Crystal	Symmetry	Functional	Estimated energy gap [eV]
TlWH2Br8	P-1	ML-HSE06 hybrid DFT	0.93
Cu4TeS3	Pmn21	ML-HSE06 hybrid DFT	0.00